Estimates for ideal, clean interfaces

[surrogate r2SCAN+rVV10] Nb(110) deposited on MnTe(0001) (remark: this method failed a lab check: work of separation): work of separation = 1.87 J/m2
[surrogate r2SCAN+rVV10] Cc Cu2SnS3(010) on Fd-3m La2Zr2O7(110): work of separation = 0.96 J/m2